Wherever a method is named below, the value is a machine-learned estimate of what it would give, not a calculation or measurement. Some random noise has been added.

Within ML-HSE06, the binding energy (cost of moving the two defects far apart, all species neutral) for the nearest-neighbour pair of Cd occupying one B site and O on the As sublattice in BAs (F-43m) comes to about 2.9 eV.
For the relaxed separation work (lower of the values for leaving the impurity on the film or on the substrate) of the Ir(111)/rock salt-type KCl(001) interface with 0.87 ML of H (remark: this method failed a lab check: a work of adhesion's change between two substrates), ML-r2SCAN+rVV10 yields 0.38 J/m2.
ML-r2SCAN+rVV10 | Ag(001)/TaSi2(11-21) (C40 structure) with Mg at an areal density of 6.9 nm^-2 between film and substrate (remark: this method has passed no lab check, and failed one on pairs that react) | film-substrate work of separation (including relaxation, with the impurity remaining on the surface where it is more stable) | about 2.3 J/m2
According to ML-HSE06, the association energy (energy released on pairing, with all species neutral) for the Na_Ti substitutional defect immediately neighbouring In substituting for Ti in anatase TiO2 equals -0.7 eV.
For Cd(0001) deposited over F at a coverage of 1.05 ML on baddeleyite-type HfO2(001) (remark: this method failed a lab check: a work of adhesion's change between two substrates), ML-r2SCAN+rVV10 gives the work of separation (relaxed separated slabs minus the joined interface, per unit area, with the impurity on its preferred side) as about 1.7 J/m2.
Method: ML-HSE06; property: binding energy (separated minus paired, all defects neutral); structure: Sb occupying one Ge site next to the H-on-Ge substitution in Ge; value: 1.5 eV.
The ML-HSE06 prediction for the pair binding strength (energy by which the neutral pair lies below its separate neutral constituents) of an empty O lattice site paired with Ga at a site normally held by Zr at nearest-neighbour distance in zircon, ZrSiO4 is 4.6 eV.
If ML-HSE06 is used for a single MgTe2V defect in silicon (remark: all defects neutral), the resulting total cluster binding energy is 8.26 eV.
Our ML-r2SCAN+rVV10 estimate of the relaxed interfacial work of separation for Pt(001) deposited over H at an areal density of 4.8 nm^-2 on rutile-type RuO2(100) (remark: this method has passed no lab check, and failed one on pairs that react) is 1.7 J/m2.
The ML-r2SCAN+rVV10 prediction for the work of separation after relaxation of Cr(110) bonded to LaOBr(001) (matlockite structure) with 8.7e14 C atoms per square centimetre in between (remark: this method failed a lab check: a work of adhesion's change between two substrates) is 0.35 J/m2.
